Approximate values: calculated results with some random noise added.

For a system consisting of V_Ru-mediated Mg_Ru diffusion in ruthenium (Ru) (P63/mmc, no. 194, hcp), the approximate r2SCAN meta-GGA vacancy formation energy is about 2.9 eV.
For WTeSe on MoS2 (remark: this method failed a lab check: barrier for holes), the approximate r²SCAN+rVV10 with HSE06 band edges hole barrier from the lower sheet into the upper is about -0.95 eV.
For the electron barrier from the first layer into the second of the AlAsP (P content 62.5%)/AlGaP (Al content 43.75%) heterojunction, coherently strained to (001)-oriented AlP, approximate HSE06 + SOC yields about 0.3 eV.
For wide sample 4 of the a-Ti0.50(Si,Ge)0.50/Si0.5Ge0.5 interface with the Ge atom at film site 6 replaced by P (coordination shell of 5 Ti, 1 Ge and 1 Si), we find the approximate HSE06 (VASP, unrelaxed, spin: True) shift of the electron barrier to be about 0.14 eV.
At the approximate HSE06 hybrid DFT level, the migration barrier (in all three dimensions) for interstitial Sb diffusion in indium(III) oxide (In2O3) (Ia-3, no. 206, bixbyite, q=+3) (remark: In r2SCAN a form with the displaced host atom further from the guest, or the host further rearranged, lies up to 0.4 eV below the lowest compact form) is about 1.04 eV.
Turning to a TiSi contact on AlP(001) (remark: this method failed a lab check: a barrier's change between two contacts on one III–V crystal; this method failed a lab check: a barrier's change between two nitrides or other such compounds on Si or Ge), the approximate r²SCAN with HSE06 band edges hole barrier amounts to about 1.68 eV.
Here the hole barrier from the first layer into the second for Si0.46875Ge0.53125/Si on Si(001) is given by approximate HSE06 + SOC as about 0.68 eV.
For reference, the approximate HSE06 hybrid DFT segregation energy (from the interior of Si) for Cl as an interstitial at the interface of Si0.5Ge0.5 on Si(111) (1.95×10¹⁴ per cm²) (remark: the alloy is an ordered stand-in) is about -0.29 eV.
[approximate HSE06 hybrid DFT] The transition level below conduction band (0/-1) for the vacancy–H complex (V_N–H_i) in wurtzite aluminum nitride is about 0.81 eV.
The approximate r2SCAN meta-GGA data give the free energy of segregation to grain boundaries for Zn solute in W at 750 K as about -0.8 eV.
System: the Si–H complex (Si_Al–H_i) in zinc-blende aluminum arsenide; functional: approximate HSE06 hybrid DFT; metastable transition level below conduction band (+2/+1): about 1.1 eV.
Next is Pb in place of Ge or Si at the interface of Si0.5Ge0.5 on Ge(001) (0.78×10¹⁴ per cm²) (remark: the alloy is an ordered stand-in), where approximate r2SCAN meta-GGA puts the segregation energy (from the interior of Si0.5Ge0.5) at -0.1 eV.
Density functional theory with approximate HSE06 hybrid DFT puts the metastable transition level below conduction band (-1/-2) for the Ga–Ga complex (Ga_Ti–Ga_Ti) in rutile (titanium dioxide) (remark: sensitive to the host's soft mode; Ga_Ti–Ga_Ti can rearrange into a lower defect) at 2.7 eV.
